Please note that all values here are machine-learned estimates of the indicated method's results, not actual calculations or measurements. Some random noise has been added.

Note that the ML-estimated HSE06 neutral-pair binding energy for Sb substituting for As adjacent to substitutional Ba on the Ga site in GaAs is about 0.0 eV.
For a substitutional N atom at the plane of contact between Hf5Ge3 (Mn5Si3 type) and Ge(111) (remark: an idealized interface), we find the ML-estimated r2SCAN interfacial dopant segregation energy to be about -4.2 eV.
Within ML-estimated HSE06, the interstitial binding energy (relative to the existing neutral cluster and a distant neutral interstitial, positive if bound) for interstitial Mo held at a vacancy decorated with one Si on adjacent substitutional sites in Ge (Fd-3m) comes to 3.7 eV.
ML-estimated HSE06 predicts the interstitial-to-cluster binding energy for a single Mn interstitial attached to a vacancy whose nearest neighbours include two B in silicon (remark: all defects neutral) to be 3.28 eV.
The ML-estimated HSE06 number for the neutral complex binding energy of one Ni atom in place of a host Cu atom next to a vacant Cu site in cuprite Cu2O is 1.7 eV.
In the ML-estimated HSE06 description of a dopant-vacancy complex of composition B2V in Ge (Fd-3m) with H at an interstitial site attached, the incremental binding energy (separate cluster and interstitial minus the combined complex, all neutral) is 3.1 eV.
For reference, the ML-estimated HSE06 neutral-pair binding energy for hafnon, HfSiO4 with the Ta interstitial sitting right next to Zn occupying one Si site is about 8.36 eV.
For a system consisting of the Be(0001)/fluorite-type NiSi2(110) stack with a sheet density of 4.9e14 Ti atoms per cm² between the layers (remark: this method has passed no lab check, and failed one on pairs that react), the ML-estimated r2SCAN+rVV10 relaxed separation work is 2.5 J/m².
Within ML-estimated HSE06, the neutral-state binding energy for the first-neighbour pair formed by a single Re atom replacing In and the V_Ga defect in In0.5Ga0.5As, with In and Ga in alternate (001) planes (the real alloy is mostly random) comes to 0.58 eV.
What does ML-estimated r2SCAN give for the relaxed work of adhesion of Ru(0001) bonded to SrF2(110) (fluorite structure) with 6.4 atoms/nm² of N in between (remark: not checked against measurements)? about 0.2 J/m2.
The ML-estimated HSE06 number for the stepwise interstitial binding energy of the Au_i defect attached to a cluster of four Be substituted next to a vacancy in silicon (remark: all defects neutral) is 4.3 eV.
This section concerns the 1NN complex of the Pd-on-Al substitution with a single Al vacancy in α-Al2O3, whose binding energy (cost of moving the two defects far apart, all species neutral) in ML-estimated HSE06 is about 2.10 eV.
ML-estimated HSE06 puts the binding energy (drop in energy from two distant neutral defects to one neutral pair) for La occupying one In site adjacent to the Zr_In substitutional defect in InP at about 0.76 eV.
As for Nb(110) in contact with baddeleyite-type HfO2(-111) across an interface containing a sheet density of 3.4e14 C atoms per cm² (remark: not checked against measurements), the relaxed work of adhesion with ML-estimated r2SCAN comes out at 1.5 J/m2.
With exchange and correlation described by ML-estimated r2SCAN, the relaxed film-substrate work of separation for AlF3(01-12) (rhombohedral trifluoride structure) covered first with 7.3e14 H atoms per square centimetre and then with Pb(111) (remark: not checked against measurements) is 0.1 J/m².
For the H-on-P substitution in the first coordination shell of the Cl interstitial in zinc-blende GaP, the defect-pair binding energy (all species neutral, positive for attraction) expected from ML-estimated HSE06 is 3.6 eV.
Based on ML-estimated HSE06, the pair stabilization energy (energy saved by combining two neutral defects into a neutral complex) for the first-neighbour pair formed by a single Cu atom replacing In and a single H interstitial in zinc-blende InP is estimated at about 1.96 eV.
